Machine-learning estimates, not calculations

monoclinic ScTaO₄(010)/hexagonal BeO(101̄0) interface by ML-r²SCAN+rVV10 => work of separation 0.98 J/m²
cubic HoTl(100)/trirutile MgSb₂O₆(001) interface by ML-r²SCAN+rVV10 (remark: this method failed a lab check: work of separation) => work of separation 5.32 J/m²
monoclinic NbTe₂(201̄)/cubic ZrMo₂(111) interface by ML-r²SCAN+rVV10 => work of separation 2.21 J/m²
Pnnm CrB4(100) on Fm-3m YSb(100) by ML-r²SCAN+rVV10 => work of separation 2.64 J/m²
Ta-terminated TaB₂(0001) (aluminium diboride structure) covered by Ni(001) by ML-r²SCAN+rVV10 (remark: this method has passed no lab check, and failed one on pairs that react) => work of separation 5.43 J/m²
cubic RhSi(110)/ε-Cu₁₅Si₄(110) interface by ML-r²SCAN+rVV10 => work of separation 3.07 J/m²
orthorhombic LaRh(001)/fluorite-type PtIn₂(111) interface by ML-r²SCAN+rVV10 => work of separation 1.82 J/m²
cubic Fe(110)/tetragonal CuMnAs(100) interface by ML-r²SCAN+rVV10 => work of separation 3.45 J/m²
cubic ScPt₃(100)/rhombohedral Pd₂₀Te₇(011̄2) interface by ML-r²SCAN+rVV10 => work of separation 3.21 J/m²
cubic LaZn(100)/tetragonal Ba₂SnO₄(001) interface by ML-r²SCAN+rVV10 (remark: this method failed a lab check: work of separation) => work of separation 1.21 J/m²
trigonal Ta₂C(0001)/fcc Rh(111) interface by ML-r²SCAN+rVV10 => work of separation 6.29 J/m²
tetragonal ZrAl₃(001)/tetragonal Zr₃Te(100) interface by ML-r²SCAN+rVV10 => work of separation 2.59 J/m²
cubic Yb(100)/hexagonal LiO(101̄0) interface by ML-r²SCAN+rVV10 (remark: this method failed a lab check: work of separation) => work of separation 4.49 J/m²
cubic V₃Sb(111)/α-SrUO₄(011̄2) interface by ML-r²SCAN+rVV10 (remark: this method failed a lab check: work of separation) => work of separation 3.18 J/m²
tetragonal TiAl₃(001)/orthorhombic Ni₂Ge(001) interface by ML-r²SCAN+rVV10 => work of separation 4.26 J/m²
bcc Li(100)/monoclinic Y₂Si₂O₇(110) interface by ML-r²SCAN+rVV10 (remark: this method failed a lab check: work of separation) => work of separation 1.05 J/m²
Fd-3m ZnGa2O4(110) on Fm-3m LiH(100) by ML-r²SCAN+rVV10 => work of separation 1.11 J/m²
cubic CoCr₂O₄(110)/orthorhombic SrN₆(011) interface by ML-r²SCAN+rVV10 => work of separation 1.19 J/m²
I4/mmm Hf3Te2(001) on Fd-3m LuRh2(111) by ML-r²SCAN+rVV10 => work of separation 1.38 J/m²
monoclinic NbAs₂(201̄)/rhombohedral As(0001) interface by ML-r²SCAN+rVV10 => work of separation 0.56 J/m²
orthorhombic IrSi(010)/D0a TaNi₃(100) interface by ML-r²SCAN+rVV10 => work of separation 4.25 J/m²
rhombohedral Sb₂TeSe₂(0001)/trigonal CaSb₂O₆(101̄1) interface by ML-r²SCAN+rVV10 => work of separation 0.31 J/m²
CsCl-type SmRh(110)/rhombohedral CdCN₂(112̄0) interface by ML-r²SCAN+rVV10 (remark: this method failed a lab check: work of separation) => work of separation 1.84 J/m²
tetragonal Y₂BiO₂(101)/monoclinic Ir₄Si₅(001) interface by ML-r²SCAN+rVV10 => work of separation 1.67 J/m²
P-31m Ta2N(11-2-1) on Pm-3m NdHg(111) by ML-r²SCAN+rVV10 => work of separation 2.71 J/m²
P63/mmc La(0001) on P63/mmc Sr(0001) by ML-r²SCAN+rVV10 => work of separation 1.26 J/m²
Fm-3m Co2FeAl(100) on P-6m2 WC(10-10) by ML-r²SCAN+rVV10 => work of separation 5.87 J/m²
orthorhombic ZrTe₅(010)/cubic Fe(111) interface by ML-r²SCAN+rVV10 => work of separation 1.47 J/m²
tetragonal AgGaS₂(110)/orthorhombic InOF(100) interface by ML-r²SCAN+rVV10 => work of separation 1.55 J/m²
I41/amd Mo2N(101) on Pm-3m NiAl(110) by ML-r²SCAN+rVV10 => work of separation 3.96 J/m²
P63/mmc Re(0001) on Fm-3m NaF(100) by ML-r²SCAN+rVV10 (remark: this method failed a lab check: work of separation) => work of separation 0.46 J/m²
Ag(001) on SrMoO4(001) (scheelite structure) by ML-r²SCAN+rVV10 (remark: this method failed a lab check: a work of adhesion's change between two substrates) => work of separation 0.55 J/m²